{"compound": "ScCoNi2Au4", "space_group": "Immm", "method": "ML-DFT-r2SCAN", "spin polarization of the current [%]": 33}
{"compound": "CaPt2Rh3", "space_group": "No. 224", "method": "ML-DFT-r2SCAN", "speed of sound (transverse waves) [km/s]": 2.60}
{"compound": "Ca3CoAg2", "space_group": "No. 123", "method": "ML-DFT-r2SCAN", "interband ε2 at 1.25 eV": 21.5}
{"compound": "FeCo2F9", "space_group": "No. 5", "method": "ML-r²SCAN+U", "elastic tensor component C12 [GPa]": 39}
{"compound": "Ba2SiTe2O2", "space_group": "No. 11", "method": "ML-r²SCAN+rVV10 and r²SCAN", "frequency of the highest polar LO mode [1/cm]": 867}
{"compound": "LaIrAl2", "space_group": "No. 63", "method": "ML-DFT-r2SCAN", "width of the hyperbolic region [eV]": 0.000}
{"compound": "MgBi", "space_group": "C2/m", "method": "ML-DFT-r2SCAN", "interband ε2 at 2 eV": 11.0}
{"compound": "DyGdS3", "space_group": "Pnma", "method": "ML-r²SCAN shifted to the HSE06 gap", "static index of refraction (electronic only)": 2.65}
{"compound": "Fm-3m CrN(100) on F-43m AlSb(100), fit 2", "method": "ML-r²SCAN+rVV10", "dipole-induced potential shift at the interface [eV]": -1.07}
{"compound": "Ca2MgGa3Al4", "space_group": "No. 115", "method": "ML-DFT-r2SCAN", "atomization energy per atom [eV atom⁻¹]": 3.19}
{"compound": "Sn0.83Si0.13W0.04O2.04 glass", "method": "ML-r²SCAN with HSE06's shift", "remark": "a learned potential made the glass; this method failed a lab check", "index of refraction at 633 nm": 1.996}
{"compound": "AgY2S3F", "space_group": "No. 11", "method": "ML-DFT-r2SCAN", "valence-band separation Ev1 − Ev2 [eV]": 0.119}
{"compound": "Sr2In2O5", "space_group": "Pbcm", "system": "at 300 K", "method": "ML-DFT-r2SCAN", "ω at 50% κph accumulation [1/cm]": 48.6}
{"compound": "ZnI2", "space_group": "No. 72", "method": "ML-HSE06+D3", "predicted minimum direct energy gap [eV]": 3.85}
{"compound": "Tl4Ag4PdPb2F15", "space_group": "No. 55", "method": "ML-DFT-HSE06", "predicted minimum direct energy gap [eV]": 2.23}
{"compound": "CaNi2B2", "space_group": "No. 15", "method": "ML-DFT-r2SCAN", "ωp,max [eV]": 2.91}